# ML estimates for real and hypothetical materials (not calculations)

Calculations on the (001) surface of Ge4 N3 Na20 P9 [#8] with ML-PBEsol yield an E_vac − E_VBM of 2.64 eV. With ML-r²SCAN, we obtain for the (010) surface of Cu2 S2 Se1 Si1 [#44] an E_vac − E_VBM of 4.78 eV. Calculations on the (11-2) surface of Hf6Pb3W3O11 [C2/c] with ML-r²SCAN yield an E_vac − E_VBM of 3.81 eV. Calculations on the (11-21) surface of Ag1 Te2 Tm1 [#156] with ML-r²SCAN (remark: 4f levels left out) yield an E_vac − E_VBM of 5.33 eV. With ML-r2SCAN+rVV10, we obtain for the (101) surface of CaCN2 [I-42d] an E_vac − E_VBM of 4.57 eV. Calculations on the (10-10) surface of hexagonal Sm(OH)3 with ML-r²SCAN (remark: 4f levels left out) yield an E_vac − E_VBM of 5.94 eV. Calculations on the (010) surface of Ba8 Ce4 O17 [#8] with ML-r²SCAN yield an E_vac − E_VBM of 3.59 eV. With ML-r2SCAN+rVV10, we obtain for the (001) surface of Ag2HgS2 [C2/m] an E_vac − E_VBM of 5.65 eV. Calculations on the (100) surface of F8 Mo1 Sn2 [#2] with ML-r2SCAN+U yield an E_vac − E_VBM of 6.64 eV. With ML-r²SCAN, we obtain for the (100) surface of Cd1 O2 Zn1 [#33] an E_vac − E_VBM of 5.74 eV. Calculations on the (111) surface of C12H17ClN4O [#2] with ML-r2SCAN+rVV10 yield an E_vac − E_VBM of 5.44 eV. Calculations on the (110) surface of In1 N5 Y4 [#87] with ML-r²SCAN yield an E_vac − E_VBM of 3.58 eV. Calculations on the (11-2) surface of Fe2 Mg7 O10 [#12] with ML-r²SCAN yield an E_vac − E_VBM of 4.49 eV. With ML-r²SCAN, we obtain for the (01-18) surface of Be1 Ca3 Te4 [#166] an E_vac − E_VBM of 4.81 eV. Calculations on the (11-28) surface of MgS [P63/mmc] with ML-r2SCAN+rVV10 yield an E_vac − E_VBM of 5.68 eV. With ML-r2SCAN+rVV10, we obtain for the (150) surface of H8C19SO2F4 [C2221] an E_vac − E_VBM of 5.65 eV. With ML-r2SCAN+U, we obtain for the (0001) surface of Fe1 Li1 O2 [#166] an E_vac − E_VBM of 3.39 eV. With ML-r2SCAN+rVV10, we obtain for the (201) surface of Co2 Cs4 O5 [#12] an E_vac − E_VBM of 2.66 eV. Calculations on the (10-10) surface of Ag1 Ce3 S7 Si1 [#173] with ML-r2SCAN+rVV10 yield an E_vac − E_VBM of 4.77 eV. Calculations on the (110) surface of Ge1 N2 Zn1 [#122] with ML-r2SCAN+rVV10 yield an E_vac − E_VBM of 6.08 eV. With ML-r²SCAN, we obtain for the (010) surface of Ag3 As1 O4 [#31] an E_vac − E_VBM of 5.96 eV. With ML-r²SCAN, we obtain for the (10-1) surface of Cs3K3TaSbO8 [P2/c] an E_vac − E_VBM of 2.86 eV. With ML-PBEsol, we obtain for the (101) surface of PbTa2O6 [Pnma] an E_vac − E_VBM of 5.52 eV. With ML-r²SCAN, we obtain for the (110) surface of Ir1 O5 Sr2 [#33] an E_vac − E_VBM of 4.13 eV.